Rough figures, taken from calculations and perturbed at random

| crystal | space group | case | functional | remark | result |
|---|---|---|---|---|---|
| zinc-blende ZnS | F-43m, no. 216 | manganese hopping between interstitial positions, charge state +2, unpaired electrons: 5 | approximate HSE06 | - | 3D migration energy barrier E_m 0.65 eV |
| molybdenum | - | V_Mo-mediated Pt_Mo diffusion | approximate r²SCAN | - | 3D migration energy barrier E_m 1.2 eV |
| Ta | Im-3m | Ru migration by the vacancy mechanism, bcc, on Ta's site, paired with a vacancy of Ta | approximate r²SCAN | - | 3D migration energy barrier E_m 2.01 eV |
| BAs | F-43m | Cu migration by the interstitial mechanism, zinc-blende, charge +1 | approximate HSE06 | - | 3D migration energy barrier E_m 1.06 eV |
| polar orthorhombic hafnium oxide | Pca21, no. 29 | manganese hopping between interstitial positions, charge state 0, unpaired electrons: 1 | approximate r²SCAN | If the spin changes on the way, to 3 unpaired electrons, the barrier in r2SCAN could be as low as 1.61 eV; If the spin changes on the way, to 3 unpaired electrons, the barrier in HSE06 could be as low as 1.47 eV | ΔE_m ([0 0 1] direction) 2.02 eV |
| zircon-type hafnium silicate | I41/amd, no. 141 | platinum hopping between interstitial positions, charge state 0 | approximate HSE06 | - | ΔE_m ([0 0 1] direction) 0.69 eV |
| Sc2O3 | Ia-3 | Fe migration by the interstitial mechanism, bixbyite, charge +3, unpaired electrons: 5 | approximate HSE06 | - | 3D migration energy barrier E_m 1.65 eV |
| tetragonal strontium titanate | I4/mcm, no. 140 | hydrogen hopping between interstitial positions, charge state +1 | approximate HSE06 | - | 3D migration energy barrier E_m 0.01 eV |